Learned estimates of DFT results for real and hypothetical materials (not calculations).

amorphous Ta0.82Si0.11Zr0.07O2.41; ML-r2SCAN+rVV10 (remark: a learned potential made the glass); mass per unit volume 6.80 g/cm³
amorphous Hf21Si23Ta36Se20; ML-r2SCAN+rVV10 (remark: a learned potential made the glass); mass per unit volume 11.32 g/cm³
amorphous Ta0.44Ti0.3Si0.26O2.22; ML-r2SCAN+rVV10 (remark: a learned potential made the glass); mass per unit volume 5.23 g/cm³
amorphous Hf0.4W0.31Sn0.29O2.31; ML-r2SCAN+rVV10 (remark: a learned potential made the glass); mass per unit volume 7.22 g/cm³
amorphous Si73Ba22Al5 oxynitride with 51% N; ML-r2SCAN+rVV10 (remark: a learned potential made the glass); mass per unit volume 3.55 g/cm³
amorphous Al0.82Nb0.18O1.68; ML-r2SCAN+rVV10 (remark: a learned potential made the glass); mass per unit volume 3.64 g/cm³
amorphous Ga0.34Te0.35Se0.31; ML-r2SCAN+rVV10 (remark: a learned potential made the glass); mass per unit volume 5.07 g/cm³
amorphous La0.68Ba0.32O1.34; ML-r2SCAN+rVV10 (remark: a learned potential made the glass); mass per unit volume 5.84 g/cm³